Properties predicted by machine learning for materials that may not exist (not simulated directly).

Pd4Pt3Cu2 in C2/m; ML-r2SCAN; plasmonic quality −ε1/ε2 at 633 nm 0.9
Pd4Cu4Ga in I4/mmm; ML-r2SCAN; plasmonic quality −ε1/ε2 at 633 nm 0.6
Ti5Cr7Ir24 in C2/m; ML-r2SCAN; plasmonic quality −ε1/ε2 at 633 nm 0.0
AgGa2Zn8 in Immm; ML-r2SCAN; plasmonic quality −ε1/ε2 at 633 nm 1.0